Estimates from a network trained on simulations for possibly hypothetical materials.

With ML-r²SCAN with HSE06 band edges, we obtain for a La-for-Sr substitution (LaSr) in BaSrZn2O2Se2 (P3m1) (growth conditions giving the lowest defect formation energy) (remark: further charges may be stable) a formation energy with Fermi level in mid gap of -0.59 eV.
Calculations on a substitutional C impurity (CB) in B (Pnnm) (growth conditions giving the lowest defect formation energy) with ML-r²SCAN with HSE06 band edges (remark: further charges may be stable) yield a formation energy with Fermi level in mid gap of 1.59 eV.
Calculations on a S-on-Rh antisite defect (SRh) in CaRh2S4 (Cccm) (growth conditions giving the lowest defect formation energy) with ML-r²SCAN with HSE06 band edges (remark: further charges may be stable) yield a formation energy with Fermi level in mid gap of 1.89 eV.
Calculations on an Al-for-Zn substitution (AlZn) in La2ZnTiO6 (P2_1/c) (growth conditions giving the lowest defect formation energy) with ML-r²SCAN with HSE06 band edges (remark: further charges may be stable) yield a formation energy with Fermi level in mid gap of -0.59 eV.
With ML-r²SCAN+rVV10 with HSE06 band edges, we obtain for a F-for-Se substitution (FSe) in CdZn3Se4 (P-4m2) (growth conditions giving the lowest defect formation energy) (remark: further charges may be stable) a formation energy with Fermi level in mid gap of 1.06 eV.
Calculations on interstitial H in ScBiTe3 (Cmc21) (in the growth that favours it most) with ML-r²SCAN+rVV10 with HSE06 band edges (remark: further charges may be stable) yield a formation energy with Fermi level in mid gap of 1.60 eV.
Calculations on Ga vacancy in AgZn2GaS4 (I-42m) (in the growth that favours it most) with ML-r²SCAN with HSE06 band edges (remark: further charges may be stable) yield a formation energy with Fermi level in mid gap of 2.29 eV.
Calculations on N on P's site in ZnP4 (P41212) (in the growth that favours it most) with ML-r²SCAN with HSE06 band edges (remark: further charges may be stable) yield a formation energy with Fermi level in mid gap of 1.41 eV.
Calculations on a Se vacancy (VSe) in HfSe2 (Pbca) (growth conditions giving the lowest defect formation energy) with ML-r²SCAN with HSE06 band edges (remark: further charges may be stable) yield a formation energy with Fermi level in mid gap of 1.20 eV.
With ML-r²SCAN with HSE06 band edges, we obtain for a Cd-on-Na antisite defect (CdNa) in Na2CdGeSe4 (P2_1/m) (growth conditions giving the lowest defect formation energy) (remark: further charges may be stable) a formation energy with Fermi level in mid gap of 0.35 eV.
Calculations on interstitial S (S(i)) in BiCuNiS3 (P2_12_12_1) (growth conditions giving the lowest defect formation energy) with ML-r²SCAN with HSE06 band edges (remark: further charges may be stable) yield a formation energy with Fermi level in mid gap of 1.80 eV.
Calculations on interstitial Co (Co(i)) in HfGeO4 (I4_1/a) with an ML model of the study of a defect (r²SCAN, against HSE06's band edges) (remark: further charges may be stable) yield a defect's formation energy in mid-gap, under the growth that favours it of 3.46 eV.
With ML-r²SCAN+rVV10 with HSE06 band edges, we obtain for a Tm-for-W substitution (TmW) in WS2 (P6_3/mmc) (growth conditions giving the lowest defect formation energy) (remark: further charges may be stable) a formation energy with Fermi level in mid gap of 3.26 eV.
With ML-r²SCAN with HSE06 band edges, we obtain for a Fe-for-Ta substitution (FeTa) in Aurivillius-phase CaBi2Ta2O9 (Cmc2_1) (growth conditions giving the lowest defect formation energy) (remark: further charges may be stable) a formation energy with Fermi level in mid gap of 0.72 eV.
With an ML model of the study of a defect (r²SCAN, against HSE06's band edges), we obtain for interstitial H in CuCd2BSe4 (I-4) (remark: further charges may be stable) a defect's formation energy in mid-gap, under the growth that favours it of 1.69 eV.
Calculations on interstitial H (H(i)) in Te2O3F2 (P-1) (growth conditions giving the lowest defect formation energy) with ML-r²SCAN+rVV10 with HSE06 band edges (remark: further charges may be stable) yield a formation energy with Fermi level in mid gap of 0.51 eV.